{"compound": "Sn3In", "space_group": "I4/mmm", "system": "(112) surface", "method": "ML-r2SCAN", "WF [eV]": 4.09}
{"compound": "Cs8Zr4Ti6Si6O35Te", "space_group": "P-1", "system": "T = 300 K", "method": "ML-r2SCAN", "monoisotopic lattice thermal conductivity [W/(m·K)]": 1.25}